Within ML-r²SCAN, B2GeS4 in Pnma, #62 is found to have an electron band mass of 0.7 m0.